Values estimated by a neural network.

ML-r²SCAN+rVV10, against HSE06's band edges run on ordered MgTe0.5Se0.5 (P-4m2, no. 115), magnesium-site thallium finished: depth ΔE of the deepest defect level from the closer of E_c and E_v = 1.34 eV
ML-DFT (r2SCAN) run on Sn4CdPd3Sr2 (P-4m2, no. 115) finished: Young's modulus = 60 GPa
ML-r²SCAN+U run on Cr3GaFe2O8 (R-3m, no. 166) finished: band gap pressure coefficient = -2 meV/GPa
ML-r²SCAN+U run on V12NbCa3O32 (C2/m, no. 12) finished: net magnetic moment μ = 0.133 μ_B/atom
ML-DFT (r2SCAN) run on AgIrMg2N (P4/mmm, no. 123) finished: mean sound speed = 3.08 km/s
ML-r²SCAN+SOC run on NbAuS2 (P63/mmc, no. 194) finished: VB spin splitting = 0.00 meV
ML-DFT (r2SCAN) run on In2TlF9 (P321, no. 150) finished: effective electron mass in the c direction = 0.54 m_e
ML-r²SCAN+SOC run on Ag2CaSe2O6 (R-3m, no. 166) finished: SOC-corrected r2SCAN band gap = 3.00 eV